compound & method & remark & n(633 nm) \\
\hline
amorphous Ge$_{0.6}$Al$_{0.4}$O$_{0.203}$N$_{1.065}$ & ML-r²SCAN with HSE06's shift & a learned potential made the glass; this method failed a lab check & 2.170 \\
amorphous La87Sr13 oxide & ML-r²SCAN with HSE06's shift & a learned potential made the glass; this method failed a lab check & 2.050 \\
amorphous 66.7SiO$_2$-21.3Na$_2$O-12Ta$_2$O$_5$ (mol%) & ML-r²SCAN with HSE06's shift & a learned potential made the glass; this method failed a lab check & 1.609 \\
amorphous 55.6SiO$_2$-24.4SnO$_2$-11.1Ga$_2$O$_3$-8.9ZnO (mol%) & ML-r²SCAN with HSE06's shift & a learned potential made the glass; this method failed a lab check & 1.688 \\
amorphous Si$_{70}$H$_{30}$ (mass density 2.661 g cm⁻³) & ML-r²SCAN with HSE06's shift & a learned potential made the glass; this method failed a lab check & 3.85 \\
amorphous Hf37Al32Si31 oxynitride with 5% N & ML-r²SCAN with HSE06's shift & a learned potential made the glass; this method failed a lab check & 1.816 \\
amorphous Si$_{80}$N$_{11}$H$_9$ (mass density 2.381 g cm⁻³) & ML-r²SCAN with HSE06's shift & a learned potential made the glass; this method failed a lab check & 3.93 \\
amorphous Al$_{0.55}$Pb$_{0.3}$Si$_{0.15}$O$_{1.054}$N$_{0.247}$ & ML-r²SCAN with HSE06's shift & a learned potential made the glass; this method failed a lab check & 1.964 \\
amorphous Zr$_{42}$H$_{28}$N$_{30}$ (mass density 2.066 g cm⁻³) & ML-r²SCAN with HSE06's shift & a learned potential made the glass; this method failed a lab check & 2.475 \\
amorphous Hf47Ta27Al26 oxide & ML-r²SCAN with HSE06's shift & a learned potential made the glass; this method failed a lab check & 2.020 \\
amorphous 37Ta$_2$O$_5$-45.2HfO$_2$-17.8ZrO$_2$ (mol%) & ML-r²SCAN with HSE06's shift & a learned potential made the glass; this method failed a lab check & 2.113 \\
amorphous S39Si36W18Sn7 oxide & ML-r²SCAN with HSE06's shift & a learned potential made the glass; this method failed a lab check & 1.660 \\
amorphous Bi66Cu34 oxide & ML-r²SCAN with HSE06's shift & a learned potential made the glass; this method failed a lab check & 2.326 \\
amorphous B64Sr25N11 oxide & ML-r²SCAN with HSE06's shift & a learned potential made the glass; this method failed a lab check & 1.623 \\
amorphous Si54B20K17Na9 oxide & ML-r²SCAN with HSE06's shift & a learned potential made the glass; this method failed a lab check & 1.465 \\
amorphous 52.7Ga$_2$O$_3$-27.5SiO$_2$-19.8ZrO$_2$ (mol%) & ML-r²SCAN with HSE06's shift & a learned potential made the glass; this method failed a lab check & 1.832 \\